Within ML-DFT (r2SCAN), zirconium gold boride (Zr4Au2B) [C2/m] is found to have a Drude plasma frequency of 2.9 eV. ZnGaCu intermetallic [P4/nmm] was studied in ML-DFT (r2SCAN), where its Drude plasma frequency equals 8.5 eV.